Estimates, from a fitted model

compound | ML-estimated bulk modulus [GPa]
Mn13Fe4Si2Sb2O28 is 140
Cu0.25Ru0.75S1.9 is 140
I4/mcm NdFe9Si4 is 150
Zn0.41Hg0.59O is 74
SiO is 39
CaReO3 is 180
Ho2Mg9As8 is 55
V0.97Ta0.03Se2 is 46
SiBiSe3 is 37
Au0.62Pd0.38Te2 is 50
SiMnAl is 140
Rb2CoO2F is 36
CaFe2As1.67Sb0.33 is 64
Pnma Ta2Ni3 is 210
MoO8W2 is 120
P21/c V2Cd5O10 is 100
C12Se is 65
Al4P3Fe5O20 is 110
Tm3Te4 is 48
ZnP2C4N4 is 24
Pd4B is 190
Zn0.76Mn0.24Se is 61
GeAu3 is 130
K2Fe2In2O7 is 100
Ca4GeB6O15 is 110
BaCe0.7Dy0.3O2.925 is 110
Sr2CaTl2Cu2O8 is 120
Fe0.94In0.06Sn0.98 is 90
CaRhPd is 120
Sr0.95Pd0.05FeAsF is 69
Pm-3m Al0.2Pt0.6Co6.32W0.88 is 230
Zn0.99Mg0.01Se1.043 is 63